| Crystal | Functional | Remark | Estimated optical band gap E_g from the Tauc plot [eV] |
|---|---|---|---|
| amorphous In60Ni30Zn10 oxide | ML-r2SCAN with HSE06's shift | a learned potential made the glass; this method failed a lab check | 2.13 |
| non-crystalline Si–Te–Se (47 at.% Si, 21 at.% Te and 32 at.% Se) | ML-r2SCAN with HSE06's shift | a learned potential made the glass; this method failed a lab check | 1.60 |
| non-crystalline Ga–Si–P–Se (14 at.% Ga, 8 at.% Si, 7 at.% P and 71 at.% Se) | ML-r2SCAN with HSE06's shift | a learned potential made the glass; this method failed a lab check | 1.60 |
| non-crystalline Si-Ca-Y-O-N (cation ratio Si:Ca:Y = 66:25:9, N/(N+O) = 0.33) | ML-r2SCAN with HSE06's shift | a learned potential made the glass; this method failed a lab check | 5.13 |
| amorphous Ge52Si48 oxide | ML-r2SCAN with HSE06's shift | a learned potential made the glass; this method failed a lab check | 5.54 |
| non-crystalline Si–As–Te–Se (25 at.% Si, 32 at.% As, 28 at.% Te and 15 at.% Se) | ML-r2SCAN with HSE06's shift | a learned potential made the glass; this method failed a lab check | 1.20 |
| amorphous As73Al27 oxide | ML-r2SCAN with HSE06's shift | a learned potential made the glass; this method failed a lab check | 4.64 |
| amorphous Si94B6 oxynitride with 68% N | ML-r2SCAN with HSE06's shift | a learned potential made the glass; this method failed a lab check | 4.79 |
| amorphous Ti72Pb17Si11 oxide | ML-r2SCAN with HSE06's shift | a learned potential made the glass; this method failed a lab check | 3.85 |
| amorphous Ge11S65Se24 | ML-r2SCAN with HSE06's shift | a learned potential made the glass; this method failed a lab check | 2.12 |
| non-crystalline zirconium niobium oxide (Nb/(Zr+Nb) = 0.19) | ML-r2SCAN with HSE06's shift | a learned potential made the glass; this method failed a lab check | 4.46 |
| amorphous Hf76Zn24 oxide | ML-r2SCAN with HSE06's shift | a learned potential made the glass; this method failed a lab check | 5.16 |
| non-crystalline As–Te–Se (8 at.% As, 53 at.% Te and 39 at.% Se) | ML-r2SCAN with HSE06's shift | a learned potential made the glass; this method failed a lab check | 0.70 |
| non-crystalline Si-Ba-Zr-O-N (cation ratio Si:Ba:Zr = 83:12:5, N/(N+O) = 0.5) | ML-r2SCAN with HSE06's shift | a learned potential made the glass; this method failed a lab check | 4.04 |
| non-crystalline Ge–Sb–P–Te (16 at.% Ge, 26 at.% Sb, 14 at.% P and 44 at.% Te) | ML-r2SCAN with HSE06's shift | a learned potential made the glass; this method failed a lab check | 0.46 |
| non-crystalline As–Sb–P–Te (34 at.% As, 27 at.% Sb, 12 at.% P and 27 at.% Te) | ML-r2SCAN with HSE06's shift | a learned potential made the glass; this method failed a lab check | 0.46 |